Predictions of a model fitted to DFT for known or invented materials (not simulated directly).

We ran ML-HSE06 on the (112) surface of Ba3ZnO4 in P4/mmm (from the bulk band edges) and found that its IP is 3.43 eV.
When rhombohedral Na₂AgAsO₆ in R3, rhombohedral is calculated with ML-HSE06, the estimated band gap Eg is 2.42 eV.